Predictions of a model fitted to DFT for real and hypothetical materials (not simulated directly)

crystal, space group, functional, predicted band-gap energy [eV]
Nb₂N₃Al, C2, ML-r2SCAN, 0.09